Q: What does ML-r2SCAN shifted to the HSE06 gap give for RbSc(SO4)2 (space group R-3)?
A: The long-wavelength birefringence is 0.0085.

Q: What does ML-r2SCAN+rVV10 shifted to the HSE06 gap give for Tl2PbPaCl8 (space group Pmmm)?
A: The long-wavelength birefringence is 0.028.

Q: What does ML-r2SCAN+rVV10 shifted to the HSE06 gap give for Rb3GdZnGe2Se7 (space group P63/mmc, hexagonal)?
A: The long-wavelength birefringence is 0.176.

Task: estimate the ML-r2SCAN shifted to the HSE06 gap result for CaPbAlTaO6 (space group R3).
Answer: long-wavelength birefringence 0.0209

Task: estimate the ML-r2SCAN shifted to the HSE06 gap result for LuOF (space group Pbca).
Answer: long-wavelength birefringence 0.031

Q: What does ML-r2SCAN shifted to the HSE06 gap give for K2SCl2F4 (space group I4/mmm)?
A: The long-wavelength birefringence is 0.47.

Task: estimate the ML-r2SCAN shifted to the HSE06 gap result for MgZnBr4 (space group P21/c, monoclinic).
Answer: long-wavelength birefringence 0.033

Task: estimate the ML-r2SCAN+U shifted to the HSE06 gap result for Cs2Li3RhSe4 (space group P2/m, monoclinic).
Answer: long-wavelength birefringence 0.37

Q: What does ML-r2SCAN shifted to the HSE06 gap give for Li2KTiOF5 (space group C2/c, monoclinic)?
A: The long-wavelength birefringence is 0.117.

Q: What does ML-r2SCAN shifted to the HSE06 gap give for LiAg4Cl5 (space group I4, tetragonal)?
A: The long-wavelength birefringence is 0.0098.

Task: estimate the ML-r2SCAN+rVV10 shifted to the HSE06 gap result for Cs2ScI5Cl (space group I4mm, tetragonal).
Answer: long-wavelength birefringence 0.39

Task: estimate the ML-r2SCAN shifted to the HSE06 gap result for CsVO(SO4)2 (space group P212121).
Answer: long-wavelength birefringence 0.069

Task: estimate the ML-r2SCAN+U shifted to the HSE06 gap result for AlVS3 (space group P1, triclinic).
Answer: long-wavelength birefringence 0.38

Q: What does ML-r2SCAN shifted to the HSE06 gap give for Li2BaCeF8 (space group I-4m2, tetragonal)?
A: The long-wavelength birefringence is 0.0140.

Q: What does ML-r2SCAN+rVV10 shifted to the HSE06 gap give for TlInAl2Cl8 (space group R-3, rhombohedral)?
A: The long-wavelength birefringence is 0.0075.

Q: What does ML-r2SCAN+rVV10 shifted to the HSE06 gap give for C13F10CuN2O4 (space group P21, monoclinic)?
A: The long-wavelength birefringence is 0.245.